Fe₀.₆₃Si₀.₂B₀.₁₇ glass by ML-DFT (r2SCAN) (remark: a learned potential made the glass) -> density 6.64 g/cm3
cubic platinum pernitride (space group No. 205), v(N) defect by ML-hybrid DFT (HSE06) (remark: further charges may be stable) -> (+1/0) thermodynamic transition level above the valence band edge 0.75 eV
orthorhombic Rh₂SiO₄F₂ (100) surface (space group No. 62), from the bulk band edges by ML-DFT (r2SCAN) -> ionisation energy 7.09 eV
AlP–Ga₀.₁₈₇₅Al₀.₈₁₂₅P heterointerface, coherently strained to (001)-oriented In₀.₁₂₅Al₀.₈₇₅As by ML-HSE06 + SOC (remark: this method failed a lab check) -> valence band offset E_v(AlP) − E_v(Al₀.₈₁₂₅Ga₀.₁₈₇₅P) -0.12 eV
amorphous Si₀.₆₇Al₀.₂₄Mg₀.₀₉O₁.₇₉ by ML-r2SCAN with HSE06's shift (remark: a learned potential made the glass; this method failed a lab check) -> estimated Tauc-plot optical bandgap 6.58 eV
amorphous Al₂O₃/Os₃Al interface by ML-DFT (r2SCAN) (remark: a learned potential made the glass) -> unrelaxed interfacial separation energy per unit area 2.07 J m⁻²
AlVO4 (space group Pa-3) by ML-DFT (r2SCAN) -> high-frequency relative permittivity 2.96
orthorhombic Zn₃AgPtAu (space group No. 65) by ML-DFT (r2SCAN) -> Drude plasma energy ħΩ_p 7.35 eV